Machine-learning estimates, not calculations

{"compound": "ZrO2", "space_group": "P4_2/nmc, no. 137", "system": "vacancy-assisted diffusion of substitutional carbon on oxygen sites, tetragonal, charge state 0", "method": "ML-HSE", "migration barrier [eV]": 2.24}
{"compound": "rutile TiO2", "space_group": "P42/mnm", "system": "Ca on Ti's site next to interstitial Co", "method": "ML-predicted HSE", "Eb (Ca_{Ti}^{2-} + Co_{i}^{3+} -> (Ca_{Ti}-Co_{i})^{+}, positive if bound) [eV]": 0.54}
{"compound": "ordered Hf0.5Zr0.5O2", "space_group": "Pc, no. 7", "system": "Si_{Hf}-Ta_{Zr} complex, an ordered alloy", "method": "estimated HSE", "Eb (Si_{Hf}^{+} + Ta_{Zr}^{+} -> (Si_{Hf}-Ta_{Zr})^{2+}, positive if bound) [eV]": 0.11}
{"compound": "polar orthorhombic HfO2", "space_group": "Pca2_1, no. 29", "system": "C_{O}-Fe_{i} complex", "method": "ML-predicted HSE", "Eb (C_{O}^{3+} + Fe_{i}^{+} -> (C_{O}-Fe_{i})^{4+}, positive if bound) [eV]": 0.54}
{"compound": "GaN", "space_group": "P6_3mc, no. 186", "system": "arsenic diffusing interstitially, wurtzite, charge state +5", "method": "ML-predicted r²SCAN", "migration barrier [eV]": 2.03}
{"compound": "α-quartz SiO2", "system": "Sr_{Si}-F_{i} complex", "method": "ML-HSE", "Eb (Sr_{Si}^{+} + F_{i}^{+} -> (Sr_{Si}-F_{i})^{2+}, positive if bound) [eV]": 2.11}
{"compound": "hexagonal La2O3", "space_group": "P-3m1, no. 164", "system": "In_{La}-Si_{O} complex", "method": "surrogate HSE", "Eb (In_{La}^{0} + Si_{O}^{0} -> (In_{La}-Si_{O})^{0}, positive if bound) [eV]": 1.28}
{"compound": "SiC", "space_group": "P63mc", "system": "La migration by the vacancy mechanism, 4H, on Si's site, paired with a vacancy of Si, charge +3", "method": "ML-predicted r²SCAN", "migration barrier [eV]": 5.3}